* Mn$_3$VSe$_4$ (space group Cmm2), temperature: 300: ML-r²SCAN isotopically pure average lattice thermal conductivity at 300 K (r2SCAN, BTE) 5 W m-1 K-1
* SrLa$_3$Bi$_4$ (space group P2/c): ML-r2SCAN+rVV10 estimated bandgap 0.0 eV
* CH$_3$O$_3$AsPb (space group R$\bar{3}$): ML-r2SCAN+rVV10 valence-band hole effective mass 2.4 m_0
* Fm-3m CsF(110) on P-3m1 MgBe2N2(0001): ML-r2SCAN+rVV10 with HSE06 band edges E$_v$(CsF) - E$_v$(MgBe$_2$N$_2$) -3.9 eV
* copper(100) contact to 1L molybdenum diselenide: ML-r2SCAN+rVV10 unrelaxed work of adhesion 1.0 J/m²
* PH12C14IN2O4 (space group P1): ML-r2SCAN+rVV10 average electron effective mass 8 m_0
* tantalum nitride (110) contact to 1L tin monoxide: ML-r2SCAN+rVV10 with HSE06 band edges (remark: this method failed a lab check) n-type Schottky barrier height 1.8 eV
* SnFeV$_4$ (space group P4/mmm): ML-r²SCAN shear modulus G 72 GPa
* CoAl(110) on AlPO4(10−12) (berlinite structure): ML-r2SCAN+rVV10 with HSE06 band edges n-type Schottky barrier height 2.9 eV
* MgSe/Al0.25Ga0.75As on InP(001): ML-HSE06 with spin–orbit coupling (remark: this method failed a lab check) E$_v$(MgSe) - E$_v$(Al$_{0.25}$Ga$_{0.75}$As) -1.9 eV
* Pb(001) on Ti-ended Ti5Si3(0001) (Mn5Si3 structure): ML-r2SCAN+rVV10 (remark: this method failed a lab check) separation work 1.9 J/m²
* melt-quenched amorphous Si–Al–B–O–N (25.9 at.% Si, 10.2 at.% Al, 3.1 at.% B, 38.2 at.% O and 22.5 at.% N): ML-r2SCAN+rVV10 (remark: a learned potential made the glass) formation energy relative to the pure elements -2.2 eV per atom